Rough figures, taken from calculations and perturbed at random

approximate HSE predicts that a complex of chlorine on the carbon site and an oxygen interstitial defect in 4H-carborundum has a complex binding energy (Cl_C[0] + O_i[0] → (Cl_C–O_i)[0], positive means attraction) of 3.02 eV. approximate HSE predicts that Au on Si's site next to C on Si's site in diamond cubic Si [Fd-3m] has a complex binding energy (Au_Si[1+] + C_Si[0] → (Au_Si–C_Si)[1+], positive means attraction) of 0.59 eV. approximate HSE predicts that a complex of lithium on the zinc site and tin on the indium site in indium gallium zinc oxide [#10] (ordered mixed crystal) has a complex binding energy (Li_Zn[1+] + Sn_In[1+] → (Li_Zn–Sn_In)[2+], positive means attraction) of -0.17 eV. approximate HSE gives a complex of the fluorine vacancy and a hydrogen interstitial defect in fluorite calcium difluoride a complex binding energy (Fermi level at the host's own trapped hole's level, positive means attraction) of -0.01 eV. approximate HSE gives a complex of calcium on the zirconium site and gallium on the zirconium site in monoclinic zirconium oxide (remark: the host may rearrange around Ca_Zr–Ga_Zr(0); the host may rearrange around Ca_Zr–Ga_Zr(-1)) a (0/1-) acceptor level below the conduction band of 4.17 eV. approximate HSE predicts that a complex of nitrogen on the oxygen site and silicon on the gallium site in beta-gallia [#12] (remark: the host may rearrange around N_O–Si_Ga(+6); N_O–Si_Ga(+6) may not be converged) has a complex binding energy (N_O[4+] + Si_Ga[1+] + h⁺ → (N_O–Si_Ga)[6+], positive means attraction) of -1.61 eV. approximate HSE gives a complex of fluorine on the oxygen site and magnesium on the aluminum site in rhombohedral perovskite lanthanum aluminum oxide a complex binding energy (neutral pair from neutral constituents, positive means attraction) of 5.64 eV. approximate HSE gives Mg on B's site next to Mg on B's site in h-BN [P63/mmc] (remark: Mg_B–Mg_B can rearrange into a lower defect) a complex binding energy (Mg_B[1-] + Mg_B[1-] → (Mg_B–Mg_B)[2-], positive means attraction) of 0.25 eV.